Surrogate-model predictions

formula  symmetry  system  method  binding energy E_b for (Ta_Hf-Ti_Hf)²⁺ formed from Ta_Hf⁺ + Ti_Hf⁺ (positive if bound) [eV]
monoclinic hafnium oxide  P21/c  complex formed by a Ta-on-Hf substitution and a Ti-on-Hf substitution  ML-estimated HSE06  -0.12